{"formula": "non-crystalline SiSbTeS (atomic ratio Si:Sb:Te:S = 5:36:6:53)", "xc": "an ML model of a learned potential", "mass density (ρ) [g/cm³]": 4.00}
{"formula": "Ni2AlZr2N5", "sg": "Cm", "case": "neutral N monovacancy, at the N-rich extreme", "xc": "ML-r2SCAN", "E_form [eV]": 1.15}
{"formula": "non-crystalline Hf–La–Al–O–N (24.6 at.% Hf, 9.5 at.% La, 2.6 at.% Al, 55.1 at.% O and 8.2 at.% N)", "xc": "ML-r2SCAN+rVV10", "remark": "a learned potential made the glass", "Young's modulus E [GPa]": 124}
{"formula": "ScNbN", "sg": "P4/nmm", "xc": "ML-r2SCAN", "bulk modulus B [GPa]": 180}
{"formula": "stack with a mixed oxide of gallium (75%) and gadolinium (25%) between amorphous SiO2 and amorphous HfO2", "xc": "ML-r2SCAN", "remark": "a learned potential made the glass; this method failed a lab check; the HfO2 is largely crystalline", "change in threshold voltage [V]": -0.056}
{"formula": "Sb4Se3S3", "sg": "Pmc21", "case": "interstitial Cl", "xc": "an ML model of the study of a defect (r2SCAN+rVV10, against HSE06's band edges)", "remark": "further charges may be stable", "defect formation enthalpy at mid-gap EF under the growth conditions most favourable to the defect [eV]": 1.07}
{"formula": "KRhCdH6", "sg": "P312", "case": "Li atom occupying a Cd lattice site", "xc": "ML-HSE06", "remark": "further charges may be stable", "E(0/-) - E_VBM [eV]": 0.93}
{"formula": "Pd2B on Ge(111)", "xc": "ML-r2SCAN with HSE06 band edges", "remark": "this method failed a lab check", "φBn [eV]": 0.63}